bilayer SrGa2Se4 by ML-r2SCAN+rVV10 (remark: this method failed a lab check) -> work of separation 0.269 J/m²
CoCl₂ bilayer by ML-r2SCAN+rVV10 (remark: this method failed a lab check) -> work of separation 0.207 J/m²